## monoclinic Ir7 Pd4 (C2/m)
ML-r2SCAN results
ħω_p: 5.58 eV

## RuO₂/AlN(0001̄)
ML-r2SCAN results
interface energy: -3.40 J/m²

## a-Ag₆Ge₄Sb₁₂Se₇₈
ML-r²SCAN with HSE06's shift results
remark: a learned potential made the glass; this method failed a lab check
predicted Eg (Tauc): 1.11 eV

## trigonal Be23 Cr1 O24 (P3m1)
ML-r²SCAN+U results
compression modulus: 217 GPa

## a-Ti₅₂Sb₁₉S₂₉
ML-r²SCAN+rVV10 results
remark: a learned potential made the glass
ΔE_form: -0.86 eV atom⁻¹

## triclinic Be1 N2 Sn2 (P1)
ML-r²SCAN+rVV10 results
compression modulus: 68 GPa

## cubic Al18 Mg3 Ti2 (100) surface (Fd3̄m)
ML-r2SCAN results
E_vac − EF: 4.16 eV

## triclinic C8 Fe1 N32 Si15 (P1)
ML-r²SCAN0 results
predicted band gap Eg: 3.42 eV

## monoclinic Ca2 Cu1 Rh1 (Pm)
ML-r2SCAN results
mean linear CTE at room temperature: 14.2 ppm/K

## ZnRuN2 (I-42d), (213) surface
ML-r2SCAN results
surface energy γ: 1.22 J/m²

## SnO2 (P42/mnm), S on O's site
ML-PBE0 results
remark: further charges may be stable
(0/−) thermodynamic transition level above the valence band edge: 4.11 eV

## monoclinic Ba3 Ir1 Pd4 Sn2 (C2/m)
ML-r2SCAN results
compression modulus: 55 GPa

## trigonal B8 Mo5 Sn3 (P3̄m1)
ML-r2SCAN results
predicted band gap Eg: 0.00 eV

## RhSi(100) (P2₁3)/InAs(100) (F4̄3m)
ML-r²SCAN+rVV10 with HSE06 band edges results
remark: this method failed a lab check
n-type Schottky barrier height: -0.18 eV

## cubic Mg17 Zn12 (100) surface (I4̄3m)
ML-r2SCAN results
E_vac − EF: 3.89 eV

## cubic Al1 Cu1 In1 (100) surface (F4̄3m)
ML-r2SCAN results
E_vac − EF: 4.23 eV

## Ba2NaSb5 (P3221), Sb on Na's site
ML-DD-RSH-CAM results
remark: further charges may be stable
(0/−) thermodynamic transition level above the valence band edge: 0.71 eV

## Al₀.₁₈₇₅In₀.₈₁₂₅P–Ga₀.₆₈₇₅In₀.₃₁₂₅As heterointerface grown on GaAs(110)
ML-HSE06 + SOC results
remark: this method failed a lab check
barrier height for holes going from the first layer to the second layer: -0.57 eV

## monoclinic Ce1 Li1 O2 (P2₁/c)
ML-r²SCAN+U results
electron effective mass m*: 3.9 m_e

## Ba3O2(O2) (C2/m)
ML-r2SCAN results
valence-band hole effective mass: 2.45 m_e

## RbSmO₂(0001) (R3̄m)/HgI₂(001) (P4₂/nmc) interface
ML-r²SCAN+rVV10 with HSE06 band edges results
remark: 4f levels left out
barrier height for holes going from the film to the substrate: 1.20 eV

## Ru(101̄0) (P6₃/mmc)/GaAs(100) (F4̄3m)
ML-r²SCAN+rVV10 with HSE06 band edges results
remark: this method failed a lab check
n-type Schottky barrier height: 1.02 eV

## Li5YS4 (C2/m)
ML-r2SCAN results
shear modulus: 31.0 GPa

## Zn3Ga2Cr12S24 (I-4m2), N on Ga's site
ML-r²SCAN+rVV10 with HSE06 band edges results
remark: further charges may be stable
(0/−) thermodynamic transition level above the valence band edge: 1.37 eV

## a-(TiO₂)₀.₉₄₂(Bi₂O₃)₀.₀₅₈
ML-r²SCAN+rVV10 results
remark: a learned potential made the glass
mass density ρm: 4.64 g/cm^3

## Ge–Ge₀.₇₁₈₇₅Si₀.₂₈₁₂₅ heterointerface grown on GaSb(110)
ML-HSE06 + SOC results
remark: this method failed a lab check
barrier height for holes going from the first layer to the second layer: 0.12 eV

## trigonal Au2 Mg1 Si1 Zn1 (P3m1)
ML-r2SCAN results
formation energy from the elements: -0.25 eV atom⁻¹

## Ca2NbBi2SbO10 (P3)
ML-r²SCAN+U results
remark: without LO-TO splitting
top zone-centre optical mode: 779 cm-1

## hexagonal As4 Co6 Sc1 (P6̄m2)
ML-r2SCAN results
formation energy from the elements: -0.33 eV atom⁻¹

## P4/mmm MnPt(001) on Fm-3m BaTe(100)
ML-r²SCAN+rVV10 with HSE06 band edges results
remark: this method failed a lab check
n-type Schottky barrier height: 0.54 eV

## triclinic As2 Co1 Ni5 Sc2 (P1), cobalt–scandium anti-site defect pair, charge: 0
ML-r2SCAN results
defect formation energy E_form of a closely spaced antisite pair: 1.20 eV

## ZnAl₂O₄(100) (Fd3̄m) on Hf₅Si₃(101̄0) (P6₃/mcm)
ML-r²SCAN+rVV10 results
remark: this method failed a lab check
ideal work of separation: 4.07 J/m²